Machine-learning estimates, not calculations

cubic TiW (100) [bcc (100)]/tetragonal VNi3 (101) interface
functional: ML-r2SCAN+rVV10
work of separation: 5.3 J/m²